Estimates for ideal, clean interfaces

Crystal & Theory & Remark & Result \\
\hline
PdGe(101) covered by PdAs2(111) & ML-estimated r2SCAN+rVV10 & - & work per unit area to separate the interface into two free surfaces 2.13 J m-2 \\
Na(111) covered by ThN(100) & ML-estimated r2SCAN+rVV10 & - & work per unit area to separate the interface into two free surfaces 0.55 J m-2 \\
LaCuOSe(102) covered by BaTiF6(11-20) & ML-estimated r2SCAN+rVV10 & - & work per unit area to separate the interface into two free surfaces 0.65 J m-2 \\
P6/mmm YCo5(0001) on P3121 GeO2(10-10) & ML-estimated r2SCAN+rVV10 & this method failed a lab check: work of separation & work per unit area to separate the interface into two free surfaces 3.29 J m-2 \\
Al2O3(100) (β-gallia type) covered by Tl(0001) & ML-estimated r2SCAN+rVV10 & this method failed a lab check: a work of adhesion's change between two substrates & reversible work per unit area to separate the interface into two free surfaces 0.45 J m-2 \\
ferroelectric orthorhombic HfO2(100) covered by V3Sn(100) & ML-estimated r2SCAN+rVV10 & this method failed a lab check: work of separation & work per unit area to separate the interface into two free surfaces 2.39 J m-2 \\
PtIn2(110) covered by V5Si3(100) & ML-estimated r2SCAN+rVV10 & - & work per unit area to separate the interface into two free surfaces 2.99 J m-2 \\
NdSF(001) covered by Sr2TiO4(001) & ML-estimated r2SCAN+rVV10 & - & work per unit area to separate the interface into two free surfaces 0.93 J m-2 \\
Zr(10-11) covered by TmIn3(110) & ML-estimated r2SCAN+rVV10 & - & work per unit area to separate the interface into two free surfaces 2.8 J m-2 \\
P63/mmc Zr2InN(0001) on P-62m Pt2Ge(11-21) & ML-estimated r2SCAN+rVV10 & - & work per unit area to separate the interface into two free surfaces 4.73 J m-2 \\
P63/mmc Ru(0001) on P63mc ZnO(10-10) & ML-estimated r2SCAN+rVV10 & this method failed a lab check: work of separation & work per unit area to separate the interface into two free surfaces 1.92 J m-2 \\
InS(101) covered by Na2S(111) & ML-estimated r2SCAN+rVV10 & - & work per unit area to separate the interface into two free surfaces 0.54 J m-2 \\